Calculated results with some random noise added

According to approximate HSE06, a Zn–As defect pair (ZnGa–AsN) in wurtzite gallium(III) nitride (remark: As_N–Zn_Ga can rearrange into a lower defect) has a binding energy (isolated defects minus complex) for neutral defects of 1.75 eV.